According to ML-r2SCAN shifted to the HSE06 gap, monoclinic Ba2Mg2(PO4)2(TeO3) (space group P2_1/m, #11) has an estimated blueshift of the absorption onset from the bandgap of 0.081 eV. At the ML-r2SCAN+rVV10 level, VP(10-10) deposited on WTe2(001) shows a Φ(VP) − Φ(WTe2) of 0.28 eV.